Estimates, from a fitted model

Columns: ML-estimated energy gap [eV]; ML-estimated θ_D [K]
Ba4InAgO6, 3.00 280
GePbSe3, 1.56 170
La2Tc4IrPtO20, 1.70 270
CuSe2Y, 1.84 230
RbZrAgSe3, 1.16 180
TaTlSe3, 0.43 150
Ba2CdTe0.94Sb0.06O6, 3.30 380
tetragonal CuMg0.15Ga0.85Cl4 [P-42c], 3.62 190
Cu3NbO3.1Se0.9, 2.19 290
La2ZrPt2S3O4, 1.45 280
ZrIr0.94Co0.06Sb, 1.77 300
Tl2TeO4, 2.90 170
CoTaO4, 2.15 500
Cd0.5In2.25Ag0.25S0.05Te3.95, 0.75 160
CeBi0.7Tm0.3S3, 1.06 250
TeSn0.9V0.1, 0.19 190
Cr3SnSb2Se8, 0.61 220
In1.8Sb0.2ZnTe4, 1.32 180
Sn2TeO, 0.45 180
CdS0.13Te0.87, 1.44 160
Zn3H10Se2O14, 4.88 350
RbSmTe2, 2.21 170
KCo2Se6, 0.84 210
Cd0.94Zn0.06Se, 1.76 190